Estimated by a model fitted to DFT

Within ML-HSE06, Si-site Bi with an adjacent Si vacancy in charge state -2 in SiC (F-43m) (3C) is found to have a hopping barrier for long-range diffusion of 3.85 eV. The +1 state of W on interstitial sites in HfO2 (Pca21) (polar orthorhombic) was studied in ML-r2SCAN, where its rate-limiting migration barrier equals 2.54 eV. Within ML-estimated HSE06, the V_Ga-Mn_i complex in beta-Ga2O3 (remark: shallow levels aren't counted) is found to have a +2/+1 level relative to the VBM of 1.15 eV.